Estimates from a network trained on simulations for materials that may not exist (not simulated directly):

monolayer ZrS3 in contact with TiSe2 by ML-r²SCAN+rVV10 with HSE06 band edges (remark: this method failed a lab check) => barrier height Φ_Bn 0.77 eV
monolayer Bi2Te3 in contact with ZrC (100) by ML-r²SCAN+rVV10 with HSE06 band edges (remark: this method failed a lab check) => barrier height Φ_Bn -0.75 eV